Every entry in this file is a machine-learned estimate of what the listed functional would return, not a calculated or measured result. Some random noise has been added.

Applied to a vacant site bordered by one Be and three P in substitutional positions in diamond-cubic Ge (Fd-3m) (remark: all defects neutral), estimated HSE06 gives the cumulative binding energy as about 5.0 eV.
In the case of the Al(111)-on-Ti-terminated aluminium diboride-type TiB2(0001) interface carrying 9.0e14 manganese atoms per square centimetre (remark: not checked against measurements), the separation energy per unit area (after relaxation, impurity kept on the side that minimizes the energy) from estimated r²SCAN is 4.89 J/m².
At the estimated HSE06 level, the binding energy (positive if they attract) (between neutral defects) for the (Ru(Ge)–Sc(Si)) defect complex in zinc-blende Si₀.₅Ge₀.₅ (an ordered alloy) is about 1.5 eV.
If estimated HSE06 is used for the (Al_Zn–As_Ga) defect complex in indium gallium zinc oxide (P2/m, ordered alloy), the resulting E_bind for neutral pair from neutral constituents (isolated defects minus complex) is 1.2 eV.
Estimated HSE06 predicts the E_b for neutral pair from neutral constituents (isolated defects minus complex) for W_i–P_Sn in tetragonal SnO to be 0.3 eV.
Method: estimated HSE06; property: pair binding energy (neutral pair from neutral constituents, > 0 is attractive); structure: the F$_{Sb}$-B$_{i}$ associate in gallium antimonide-I; value: 3.5 eV.
We report the estimated HSE06 complex binding energy for neutral pair from neutral constituents (energy cost of separating the pair) for Mo on Zr's site next to interstitial vanadium in monoclinic ZrO2 (P21/c) as 4.5 eV.
For the Zr-Sc pair (Zr_Mg–Sc_Mg) in B1 MgO, we find the estimated HSE06 E_b (neutral defects, isolated defects minus complex) to be 0.6 eV.
